hexagonal HgIrY (space group P-62m, #189)
functional: ML-r²SCAN
average imaginary part of the interband relative permittivity (800–2500 nm): 42.0

Y2Zn2Si3 (space group Cmcm)
functional: ML-r²SCAN
luminous transmittance of a 10 nm thick film: 21.6 %

amorphous Ga44Si29Te27
functional: ML-r2SCAN+rVV10
remark: a learned potential made the glass
mean coordination number: 3.8

trigonal O8RbScW2 (space group P-3m1, #164)
functional: ML-r²SCAN
electron–LO-phonon coupling constant αe: 4.4

monoclinic H6O6PbSn (space group P21/c, #14)
functional: ML-r2SCAN+SOC
spin-splitting parameter α of the conduction band: 0.0000 eV Å

CdZnSbAs (space group Pn-3m)
functional: ML-r²SCAN
F_vib(298 K): -62 meV/atom

tetragonal Fe7Sr2Zn (space group P4mm, #99)
functional: ML-r²SCAN
reflectance (λ = 650 nm): 56.3 %

Sc3Pd5Ag (space group P63/mcm)
functional: ML-r²SCAN
bulk modulus of elasticity: 127 GPa

Zn15FeO16 (space group Cm)
functional: ML-PBE0
energy change from FM to the most stable non-FM ordering: 0 meV per magnetic atom

orthorhombic Mg3O2Se (space group Immm, #71), at 300 K
functional: ML-r²SCAN
median free path of the heat carriers: 23.6 nm

monoclinic O5P2 (space group P21/m, #11), neutral O-site vacancy, O-rich
functional: ML-r2SCAN+rVV10
unrelaxed defect formation energy: 3.88 eV

Al0.3125Ga0.6875As0.5Sb0.5/GaSb0.5As0.5 interface, pseudomorphic on InP(001)
functional: ML-HSE06+SOC
predicted Eg(GaAs0.5Sb0.5): 0.73 eV